Neural-network predictions for real and hypothetical materials (not simulated directly)

[ML-r2SCAN with HSE06 band edges] AgMgInSe3 in P-1, V_Se defect, under the most favorable growth conditions for the defect (remark: further charges may be stable): formation energy with Fermi level in mid gap = 1.7 eV
[an ML model of the study of a defect (r2SCAN+rVV10, against HSE06's band edges)] ordered InAs0.875P0.125 in F-43m, H_i defect (remark: further charges may be stable): defect's formation energy in mid-gap, under the growth that favours it = 1.4 eV
[ML-r2SCAN with HSE06 band edges] Na2UNpN4 in P2/m, Ca_i defect, under the most favorable growth conditions for the defect (remark: further charges may be stable): formation energy with Fermi level in mid gap = 2.6 eV
[ML-r2SCAN with HSE06 band edges] Ag3Sn2Si3P6 in I-43m, N_P defect, under the most favorable growth conditions for the defect (remark: further charges may be stable): formation energy with Fermi level in mid gap = 1.9 eV
[ML-r2SCAN with HSE06 band edges] ordered In0.25Al0.75P in P-43m, Ni_i defect, under the most favorable growth conditions for the defect (remark: further charges may be stable): formation energy with Fermi level in mid gap = 1.7 eV
[ML-r2SCAN with HSE06 band edges] CuBSe2 in I-42d, Be on B's site, in the growth that favours it most (remark: further charges may be stable): formation energy with Fermi level in mid gap = -0.8 eV
[ML-r2SCAN+rVV10 with HSE06 band edges] LiAgAl2Se4 in I-4, Se_Al defect, under the most favorable growth conditions for the defect (remark: further charges may be stable): formation energy with Fermi level in mid gap = 1.8 eV
[ML-r2SCAN with HSE06 band edges] Ra4CaO5 in I4/m, O_i defect, under the most favorable growth conditions for the defect (remark: further charges may be stable): formation energy with Fermi level in mid gap = 0.4 eV